Estimates, from a fitted model

ML-estimated Debye temperature Θ_D [kelvins]
NiTa$_3$ | 295
SmP2Pd4 | 265
BaTbAgSe$_3$ | 211
Si1.26Mo5P1.74 | 425
LuRhBi | 191
Ho2Fe3Si5 | 445
LaNi$_4$P$_{12}$ | 540
SmCd$_3$P$_3$ (P6$_3$/mmc) | 273
BaMg(SiO$_3$)$_2$ | 475
TaTiV | 243
ErCdGa$_4$ | 268
AgSn | 187
fluorine (F) | 157
Rb4O3 | 181
Mg$_3$Bi$_{1.97}$Te$_{0.03}$ | 172
Cu$_2$B$_3$P$_3$ | 587
ErSb$_{12}$Os$_4$ | 263
YRhGe$_3$ | 300
Mn$_2$SrSi | 322
CoAg2O2 (C2/m) | 239
CaSr$_2$Sb$_2$ | 206
CaCu$_2$Sb$_2$ | 234
CuLuSb$_2$ | 202
BaNi$_2$SO$_6$ | 388
CdPd$_3$C | 252
hafnium pyroarsenate (HfAs$_2$O$_7$) (Pa$\bar{3}$) | 395
Gd$_4$MgIr (F$\bar{4}$3m) | 184
FeCd | 277
Sr$_{7.98}$Pt$_{6.02}$Ge$_7$ | 220
Sm$_{0.98}$Nd$_{0.02}$ | 166
LaGa$_{1.9}$O$_{0.1}$Ir$_3$ | 335
ReNi$_2$ | 428